Estimated by a model fitted to DFT

- NbB$_{2}$(10$\bar{1}$1) grown on Re(0001): estimated r2SCAN+rVV10 work of separation 4.11 J m-2
- IrGe(001) grown on PbSe(100): estimated r2SCAN+rVV10 (remark: this method failed a lab check: work of separation) work of separation 1 J m-2
- Tl(0001)/BaO-terminated BaSnO$_{3}$(001) stack: estimated r2SCAN+rVV10 (remark: this method failed a lab check: a work of adhesion's change between two substrates) work of separation 0.59 J m-2
- Co$_{2}$MnAl(100) grown on BaWO$_{4}$(001): estimated r2SCAN+rVV10 (remark: this method failed a lab check: work of separation) work of separation 1.27 J m-2
- Ag(110) grown on SnSe(100) (Pnma): estimated r2SCAN+rVV10 (remark: this method failed a lab check: work of separation) work of separation 0.95 J m-2
- LuS(100) grown on Sb$_{2}$Se$_{3}$(100): estimated r2SCAN+rVV10 (remark: this method failed a lab check: work of separation) work of separation 0.93 J m-2
- Se(10$\bar{1}$0) grown on CsO(010): estimated r2SCAN+rVV10 work of separation 0.47 J m-2
- Ru$_{7}$B$_{3}$(0001) grown on YbPd(111): estimated r2SCAN+rVV10 work of separation 3.34 J m-2
- Y(0001)/B-terminated HfB$_{2}$(0001) stack: estimated r2SCAN+rVV10 (remark: this method has passed no lab check, and failed one on pairs that react) work of separation 5.27 J m-2
- CaO(100) grown on AgScSe$_{2}$(10$\bar{1}$4): estimated r2SCAN+rVV10 work of separation 0.67 J m-2
- Pb$_{2}$ZrTiO$_{6}$(110) [perovskite (100)] grown on Au$_{2}$O$_{3}$(110): estimated r2SCAN+rVV10 work of separation 1.91 J m-2
- Hf$_{5}$Si$_{3}$(10$\bar{1}$0) grown on Y$_{2}$BiO$_{2}$(001): estimated r2SCAN+rVV10 work of separation 2.66 J m-2